## Co2MgAs (Pnma, #62)
ML-r²SCAN, quasi-harmonic to first order results
mean linear thermal expansion coefficient at 300 K from r2SCAN: 15 ppm/°C

## Nb2ScGeTe3Se (P2_13, #198)
ML-DFT (r2SCAN) results
incompressibility: 83 GPa

## AlNbZrN2 (P4/nmm, #129)
ML-DFT (r2SCAN) results
enthalpy of formation: -1.4 eV/atom

## amorphous Mo83Hf10Ti7 oxide
ML-r²SCAN+rVV10 results
remark: a learned potential made the glass
Young's modulus: 47 GPa

## ordered V2In0.5Al0.5 (P4/mmm, #123)
ML-DFT (r2SCAN) results
intrinsic resistivity at 300 K: 57 micro-ohm cm

## Cs4Be3B21S30 (C2)
ML-DFT (r2SCAN) results
electron band mass: 4 m₀

## osmium (0001)/fluorite-type barium fluoride (110)
ML-r²SCAN+rVV10 with HSE06 band edges results
φBn: 3.9 eV

## a-Ta0.9La0.1O2.4/Ge7Sn stack
ML-r²SCAN with hybrid band edges results
remark: a learned potential made the glass; this method failed a lab check
CBO (Ta0.9La0.1O2.4 relative to Ge7Sn): 2.1 eV